Estimates only: a machine-learned model predicted what each named method would give, and no value below is a calculation or measurement. Some random noise has been added.

What does estimated HSE06 give for the neutral complex binding energy of SiC (P63mc) with one Sb atom in place of a host C atom sitting right next to one P atom in place of a host C atom? 0.5 eV.
With exchange and correlation described by estimated r2SCAN, the separation energy per unit area (after relaxation, impurity kept on the side that minimizes the energy) for Ba(110)/bixbyite-type Sc2O3(110) with 1.4e15 B atoms per square centimetre between film and substrate (remark: not checked against measurements) is about 0.33 J/m².
Within the estimated r2SCAN approximation, the segregation energy per atom (most stable interface position minus a position inside the semiconductor) for an interstitial Pd atom at the interface of Si(001) with an overlayer of amorphous Y0.6B0.4O1.5 (remark: an idealized interface; a learned potential made the glass) takes the value about -0.4 eV.
Question: For Hf-ended HfB2(0001) (aluminium diboride structure) coated with W(110), with 1.3e15 atoms/cm² of H at the boundary (remark: not checked against measurements), what is the film-substrate work of separation (including relaxation, with the impurity remaining on the surface where it is more stable) in estimated r2SCAN? Answer: 2.8 J/m².
Turning to a defect pair in CeO2 (Fm-3m) with substitutional Cd on the Ce site next to the V_Ce defect, the estimated HSE06 defect-pair binding energy (all species neutral, positive for attraction) amounts to -0.6 eV.
The estimated r2SCAN result for the relaxed interfacial work of separation of Sn(100) on TaC(001) (rock salt structure) with 11.0 N atoms per square nanometre where the two meet (remark: not checked against measurements) is about 0.4 J/m2.
Checked the estimated r2SCAN segregation energy per atom (most stable interface position minus a position inside the semiconductor) for an interface between TiB and Si(110) containing one B atom in place of a host Si atom (remark: an idealized interface) and got -1.53 eV.
The work of separation after relaxation for the interface between Ga(010) and orthorhombic perovskite-type CaTiO3(001) containing 4.0e14 atoms/cm² of N (remark: this method failed a lab check: a work of adhesion's change between two substrates), according to estimated r2SCAN+rVV10, is 0.8 J/m2.
At the estimated HSE06 level, the pairwise binding energy for rutile SnO2 with Au at a site normally held by Sn sitting right next to W at an interstitial site (remark: all defects neutral) is 4.1 eV.
For the Bi-on-O substitution adjacent to the Pd-on-Ge substitution in rutile GeO2, the binding energy (drop in energy from two distant neutral defects to one neutral pair) at the estimated HSE06 level of theory is 2.7 eV.
In the estimated r2SCAN description of Pd(111) bonded to SnO2(110) (rutile structure) with 1.4e15 S atoms per square centimetre in between (remark: not checked against measurements), the film-substrate work of separation (including relaxation, with the impurity remaining on the surface where it is more stable) is about 0.33 J/m².
At the estimated HSE06 level, the overall cluster binding energy (all species neutral, positive when more stable than the fully separated parts) for a vacancy decorated with one N and two As on adjacent substitutional sites in Si is 5.69 eV.
In the estimated HSE06 description of the N_i defect in the first coordination shell of one Pd atom in place of a host Zr atom in monoclinic ZrO2 (remark: all defects neutral), the binding energy is about 1.68 eV.
The estimated HSE06 prediction for the pair dissociation energy (energy needed to split the neutral pair into isolated neutral defects) of a defect pair in silicon with an interstitial Li atom next to Sr at a site normally held by Si is 1.6 eV.
With estimated HSE06, the binding energy (energy released when two neutral defects form a neutral pair) for the first-neighbour pair formed by an empty Ga lattice site and a single Se atom replacing P in zinc-blende GaP is 2.3 eV.
When the nearest-neighbour configuration of a single vanadium interstitial and one Zr atom in place of a host Ge atom in germanium is treated with estimated HSE06, the association energy (energy released on pairing, with all species neutral) is 1.8 eV.
